Learned estimates of DFT results for materials that may not exist (not calculations).

We ran ML-r2SCAN+rVV10 on Al2GdSe6Tm [Pnma, #62] and found that its energy of cohesion is 4.81 eV atom⁻¹.
We ran ML-r²SCAN on C6Ga7Hf4Ti [P-6m2, #187] and found that its energy of cohesion is 5.86 eV atom⁻¹.